Predictions of a model fitted to DFT for materials that may not exist (not simulated directly):

[ML-DFT-r2SCAN] CdTe(110) with a WSi2 overlayer: interfacial energy γ = 2.02 J/m2
[ML-DFT-r2SCAN] InP(001) with a W overlayer: interfacial energy γ = 1.33 J/m2